| formula | space group | functional | bulk modulus B [GPa] |
|---|---|---|---|
| Au8Rh12Ni6Cu5Mn3 | #146 | ML-r2SCAN | 188 |